Estimated by a model fitted to DFT

Fm-3m TiC(100) on P-3m1 SrMg2As2(10-11) was studied in ML-r²SCAN+rVV10 (remark: this method failed a lab check: work of separation), where its work of separation W_sep equals 0.7 J/m².
a tetragonal VNi3 (001)/cubic Ca3BiN (100) junction was studied in ML-r²SCAN+rVV10 (remark: this method failed a lab check: work of separation), where its work of separation W_sep equals 2.12 J/m².
a tetragonal Sr2TiO4 (001)/tetragonal Cs2HgO2 (001) junction was studied in ML-r²SCAN+rVV10, where its work of separation W_sep equals 0.26 J/m².
the Rh (001)/SiC (11−20) (4H type) interface was studied in ML-r²SCAN+rVV10 (remark: this method failed its lab check), where its work of separation W_sep equals 4.3 J/m².
a rhombohedral MoS2 (0001)/TiO2 (112) [I4_1/amd] junction was studied in ML-r²SCAN+rVV10, where its work of separation W_sep equals 0.28 J/m².
a rhombohedral Ni3C (10-14)/orthorhombic V3B4 (001) junction was studied in ML-r²SCAN+rVV10, where its work of separation W_sep equals 5.26 J/m².
P63/m Nb3Te4(10-10) on P63/mmc Ti2AlN(0001) was studied in ML-r²SCAN+rVV10, where its work of separation W_sep equals 2.3 J/m².
Within ML-r²SCAN+rVV10, P-62m TaN(10-10) on P4/nmm CaHBr(001) (remark: this method failed a lab check: work of separation) is found to have a work of separation W_sep of 0.44 J/m².
an orthorhombic Ag3Sn (001)/rhombohedral LiTaO3 (11-20) junction was studied in ML-r²SCAN+rVV10 (remark: this method failed a lab check: work of separation), where its work of separation W_sep equals 0.59 J/m².
a B1 NdTe (100)/B2 PrHg (111) junction was studied in ML-r²SCAN+rVV10, where its work of separation W_sep equals 1.31 J/m².
Within ML-r²SCAN+rVV10, a cubic LaPb3 (100)/B1 TbTe (100) junction is found to have a work of separation W_sep of 0.95 J/m².
Within ML-r²SCAN+rVV10, a monoclinic ZrTe3 (001)/orthorhombic Nb2B3 (010) junction is found to have a work of separation W_sep of 2.12 J/m².
a hexagonal LaGa2 (0001)/trigonal Hf2N2S (0001) junction was studied in ML-r²SCAN+rVV10 (remark: this method failed a lab check: work of separation), where its work of separation W_sep equals 1.98 J/m².
Within ML-r²SCAN+rVV10, a MgCu2-type NdPt2 (111)/body-centered cubic Ta (111) junction is found to have a work of separation W_sep of 4.02 J/m².
a monoclinic Y2MoO6 (100)/rhombohedral Ga2O3 (10-11) junction was studied in ML-r²SCAN+rVV10, where its work of separation W_sep equals 1.37 J/m².
Within ML-r²SCAN+rVV10, Pnma SnSe(100) on P42/m PdS(101) is found to have a work of separation W_sep of 0.64 J/m².
an orthorhombic TiP2S6 (100)/orthorhombic CdP2 (100) junction was studied in ML-r²SCAN+rVV10, where its work of separation W_sep equals 0.27 J/m².
Pm-3m TbMg(110) on P42/mnm IrO2(101) was studied in ML-r²SCAN+rVV10, where its work of separation W_sep equals 5.32 J/m².
Within ML-r²SCAN+rVV10, a tetragonal Ti2N (210)/rhombohedral Bi3Se4 (0001) junction is found to have a work of separation W_sep of 2.99 J/m².
Within ML-r²SCAN+rVV10, P212121 BaSiO3(001) on P42/mnm SnO2(101) is found to have a work of separation W_sep of 1.6 J/m².
Within ML-r²SCAN+rVV10, a cubic InP (110)/NaCl-type LiI (110) junction is found to have a work of separation W_sep of 0.66 J/m².
Within ML-r²SCAN+rVV10, P-31m PbSb2O6(10-12) on Pm-3m SrMnO3(100) is found to have a work of separation W_sep of 1.76 J/m².
Within ML-r²SCAN+rVV10, Fm-3m CoSi2(110) on R-3 ZnSnF6(01-12) (remark: this method failed a lab check: work of separation) is found to have a work of separation W_sep of 0.56 J/m².
an orthorhombic BaPd (010)/L12 NbRh3 (100) junction was studied in ML-r²SCAN+rVV10, where its work of separation W_sep equals 1.96 J/m².
Within ML-r²SCAN+rVV10, a cubic CoSi2 (110)/cubic K2O (110) junction (remark: this method failed a lab check: work of separation) is found to have a work of separation W_sep of 1.17 J/m².
Within ML-r²SCAN+rVV10, a hexagonal Co (0001)/trigonal BaMg2Sb2 (0001) junction (remark: this method failed a lab check: work of separation) is found to have a work of separation W_sep of 1.68 J/m².
Within ML-r²SCAN+rVV10, a cubic LaPt2 (100)/hexagonal AuSn (10-10) junction is found to have a work of separation W_sep of 2.44 J/m².
Within ML-r²SCAN+rVV10, a hexagonal MoTe2 (0001)/tetragonal CuBSe2 (101) junction is found to have a work of separation W_sep of 0.42 J/m².
a rhombohedral B6As (0001)/columbite-type CaNb2O6 (010) junction was studied in ML-r²SCAN+rVV10, where its work of separation W_sep equals 2.57 J/m².
Within ML-r²SCAN+rVV10, the Be (0001)/SiC (10−10) (4H type) interface (remark: this method failed its lab check) is found to have a work of separation W_sep of 2.69 J/m².
Within ML-r²SCAN+rVV10, the Ce (111)/orthorhombic perovskite-type CaTiO3 (100) interface (remark: this method failed a lab check: a work of adhesion's change between two substrates) is found to have a work of separation W_sep of 1.99 J/m².
Within ML-r²SCAN+rVV10, a tetragonal MnIr (112)/cubic ScS (100) junction is found to have a work of separation W_sep of 2.23 J/m².